The numbers that follow are not calculations or measurements: all are machine-learned estimates of what the specified method would give. Some random noise has been added.

The estimated HSE06 value of the capture energy (drop in energy on adding one neutral interstitial to the neutral cluster) for a complex of one vacancy and one Ge on adjoining lattice sites in Si with an interstitial Ag atom attached is about 4.49 eV.
Question: For silicon with Cd at a site normally held by Si sitting right next to one Zn atom in place of a host Si atom, what is the neutral binding energy (referenced to the two isolated neutral defects, positive if pairing is favoured) in estimated HSE06? Answer: about 1.4 eV.
The table lists the estimated HSE06 interstitial-to-cluster binding energy for interstitial Ag trapped by a single Ga2V defect in silicon (remark: all defects neutral) as about 4.09 eV.
In the case of Si (Fd-3m) containing interstitial Ti attached to a single Te4V defect, the trap binding energy (last interstitial only, all species neutral, positive if trapped) from estimated HSE06 is about 0.5 eV.
Modelling the defect in Si (Fd-3m) made by adding interstitial Cu to the vacancy-dopant cluster N2V with estimated HSE06, one finds that the interstitial binding energy (relative to the existing neutral cluster and a distant neutral interstitial, positive if bound) is 2.55 eV.
The short answer is that the estimated HSE06 neutral binding energy (referenced to the two isolated neutral defects, positive if pairing is favoured) for a pair of adjacent defects in germanium comprising the Cl interstitial and an interstitial Ag atom is about 0.8 eV.
For silicon with Cr at a site normally held by Si sitting right next to the Na interstitial, we find the estimated HSE06 binding energy (separated minus paired, all defects neutral) to be 1.7 eV.
For a vacancy with three Si on neighbouring lattice sites in Ge with the Fe_i defect attached, the attachment energy (one extra neutral interstitial joining a neutral cluster, positive if bound) at the estimated HSE06 level of theory is 4.5 eV.
Here the binding energy (drop in energy from two distant neutral defects to one neutral pair) for the nearest-neighbour pair of Pt substituting for Ge and the Se-on-Ge substitution in SiGe, ordered as zinc blende (the real alloy is random) is given by estimated HSE06 as about 1.48 eV.
Our estimated HSE06 estimate of the pair binding energy (neutral charge states, negative if unbound) for a single Br atom replacing Ge paired with Cr on the Ge sublattice at nearest-neighbour distance in germanium is 1.5 eV.
